ML estimates for known or invented materials (not simulated directly).

ML-r²SCAN with HSE06 band edges run on monoclinic Ag2PO3F in C2/c, substitutional Cl impurity at the O site (ClO), under the most favorable growth conditions for the defect (remark: further charges may be stable) finished: formation energy with Fermi level in mid gap = 2.14 eV
an ML model of the study of a defect (r²SCAN, against HSE06's band edges) run on monoclinic Sc2O3 in C2/m, substitutional Mg impurity at the Sc site (MgSc) (remark: further charges may be stable) finished: defect's formation energy in mid-gap, under the growth that favours it = -0.23 eV
an ML model of the study of a defect (r²SCAN+rVV10, against HSE06's band edges) run on monoclinic GaTe in C2/m, H at an interstitial site (H_i) (remark: further charges may be stable) finished: defect's formation energy in mid-gap, under the growth that favours it = 1.64 eV
ML-r²SCAN+rVV10 with HSE06 band edges run on tetragonal SnZn2Te4 in I-4, Te antisite on the Zn site (TeZn), under the most favorable growth conditions for the defect (remark: further charges may be stable) finished: formation energy with Fermi level in mid gap = 1.52 eV
ML-r²SCAN with HSE06 band edges run on monoclinic W3HgO7 in P2_1/m, O self-interstitial (O_i), under the most favorable growth conditions for the defect (remark: further charges may be stable) finished: formation energy with Fermi level in mid gap = 1.86 eV
ML-r²SCAN with HSE06 band edges run on M-TaHoO4, substitutional Mg impurity at the Ho site (MgHo), under the most favorable growth conditions for the defect (remark: further charges may be stable) finished: formation energy with Fermi level in mid gap = 0.46 eV
ML-r²SCAN with HSE06 band edges run on monoclinic Al4SrO7 in C2/c, substitutional Mg impurity at the Al site (MgAl), under the most favorable growth conditions for the defect (remark: further charges may be stable) finished: formation energy with Fermi level in mid gap = 0.60 eV
an ML model of the study of a defect (r²SCAN+rVV10, against HSE06's band edges) run on trigonal GaNaS2 in P3m1, Al at an interstitial site (Al_i) (remark: further charges may be stable) finished: defect's formation energy in mid-gap, under the growth that favours it = 1.08 eV
ML-r²SCAN with HSE06 band edges run on Ba5Sn2As6 in Pbam, C on As's site, in the growth that favours it most (remark: further charges may be stable) finished: formation energy with Fermi level in mid gap = 3.41 eV
an ML model of the study of a defect (r²SCAN, against HSE06's band edges) run on monoclinic TaLaO4 in P2_1/c, substitutional W impurity at the Ta site (WTa) (remark: further charges may be stable) finished: defect's formation energy in mid-gap, under the growth that favours it = -0.54 eV
ML-r²SCAN with HSE06 band edges run on orthorhombic Al2HgS4 in Pnma, Al antisite on the Hg site (AlHg), under the most favorable growth conditions for the defect (remark: further charges may be stable) finished: formation energy with Fermi level in mid gap = 0.00 eV
ML-r²SCAN with HSE06 band edges run on rhombohedral Si5O25P6 in R-3, substitutional Al impurity at the Si site (AlSi), under the most favorable growth conditions for the defect (remark: further charges may be stable) finished: formation energy with Fermi level in mid gap = -0.61 eV